Neural-network predictions

ML-DFT-HSE06 run on La2Cu2O2TeS [P4mm], substitutional Y on the Cu site (remark: further charges may be stable) finished: E(0/+1) - E_VBM = 1.56 eV
ML-DFT-HSE06 run on LaYTe3 [Cmcm], substitutional Br on the Te site (remark: further charges may be stable) finished: E(0/+1) - E_VBM = 0.51 eV
ML-r2SCAN with HSE06 band edges run on ordered Ba0.5Ca0.5TiCu2O7 [C2], Cu monovacancy (remark: further charges may be stable) finished: E(0/+1) - E_VBM = 0.78 eV
ML-DD-RSH-CAM run on natrotantite (Na2Ta4O11), substitutional Mn on the Ta site (remark: further charges may be stable) finished: E(0/+1) - E_VBM = 0.87 eV
ML-r2SCAN with HSE06 band edges run on Sr2MgGe2O7 [P-42_1m], substitutional As on the Ge site (remark: further charges may be stable) finished: E(0/+1) - E_VBM = 3.71 eV
ML-DD-RSH-CAM run on SrSnO3 [Pnma], Sb on Sn's site (remark: further charges may be stable) finished: E(0/+1) - E_VBM = 4.87 eV
ML-DFT-HSE06 run on Cd3SeS2 [Fdd2], substitutional In on the Cd site (remark: further charges may be stable) finished: E(0/+1) - E_VBM = 1.87 eV
ML-DFT-HSE06 run on ordered CaHg0.5Cd0.5Se2 [I-42m], substitutional Al on the Ca site (remark: further charges may be stable) finished: E(0/+1) - E_VBM = 2.04 eV
ML-DD-RSH-CAM run on gallium iodate (Ga(IO3)3) [P6_3], substitutional Mg on the Ga site (remark: further charges may be stable) finished: E(0/+1) - E_VBM = 1.44 eV
ML-r2SCAN with HSE06 band edges run on MoO3 [P-1], Cl on O's site (remark: further charges may be stable) finished: E(0/+1) - E_VBM = 2.49 eV
ML-r2SCAN with HSE06 band edges run on beta-strontium imide, substitutional La on the Sr site (remark: further charges may be stable) finished: E(0/+1) - E_VBM = 3.16 eV
ML-DFT-HSE06 run on CsMg3ZnP3 [Pmm2], P monovacancy (remark: further charges may be stable) finished: E(0/+1) - E_VBM = 1.68 eV
ML-DFT-HSE06 run on Ca9Y2O12 [C2/m], Y antisite on the Ca site (remark: further charges may be stable) finished: E(0/+1) - E_VBM = 5.36 eV
ML-DD-RSH-CAM run on AgDyO2 [R-3m], substitutional Zr on the Dy site (remark: further charges may be stable; 4f levels left out) finished: E(0/+1) - E_VBM = 4.01 eV
ML-DFT-HSE06 run on In4Sn3O12 [P1], substitutional Cl on the O site (remark: further charges may be stable) finished: E(0/+1) - E_VBM = 2.76 eV
ML-DFT-HSE06 run on Sr6SnO8 [Fm-3m], O vacancy (remark: further charges may be stable) finished: E(0/+1) - E_VBM = 2.89 eV
ML-DD-RSH-CAM run on MgO [P63mc], interstitial Mg (remark: further charges may be stable) finished: E(0/+1) - E_VBM = 7.31 eV
ML-DFT-HSE06 run on TiSnO4 [I4_1md], substitutional Cr on the Ti site (remark: further charges may be stable) finished: E(0/+1) - E_VBM = 0.66 eV
ML-r2SCAN with HSE06 band edges run on Tl2O2 [C2/m], substitutional N on the O site (remark: further charges may be stable) finished: E(0/+1) - E_VBM = 0.60 eV
ML-r2SCAN+rVV10 with HSE06 band edges run on Sr3AlP3 [Cmce], substitutional S on the P site (remark: further charges may be stable) finished: E(0/+1) - E_VBM = 1.78 eV
ML-DFT-HSE06 run on Tl4BaS7 [Pmn2_1], S antisite on the Ba site (remark: further charges may be stable) finished: E(0/+1) - E_VBM = 0.50 eV
ML-DFT-HSE06 run on RaCd2Sb2 [P-3m1], Sb on Cd's site (remark: further charges may be stable) finished: E(0/+1) - E_VBM = 0.49 eV
ML-r2SCAN+rVV10 with HSE06 band edges run on β-thorium(IV) chloride, Li in an interstitial position (remark: further charges may be stable) finished: E(0/+1) - E_VBM = 4.52 eV
ML-r2SCAN with HSE06 band edges run on SrSi6N8 [Imm2], substitutional P on the N site (remark: further charges may be stable) finished: E(0/+1) - E_VBM = 1.07 eV